Surrogate-model predictions

Formula & Theory & Remark & Work per unit area to separate the interface into two free surfaces [J/m²] \\
\hline
Co₂FeAl(110) (Fm-3m) on top of Ba₂ZnAs₂(010) (Ibam) & surrogate r2SCAN+rVV10 & this method failed a lab check: work of separation & 1.17 \\
IrF₃(0001) (R-3c) on top of SiO₂(101) (I-42d) & surrogate r2SCAN+rVV10 & - & 1.3 \\
Ir₂Si(010) (Pnma) on top of Ta₂C(0001) (P-3m1) & surrogate r2SCAN+rVV10 & - & 6.09 \\
Pt₂Si(100) (I4/mmm) on top of Si(100) (Fd-3m) & surrogate r2SCAN+rVV10 & this method failed a lab check: work of separation & 3.17 \\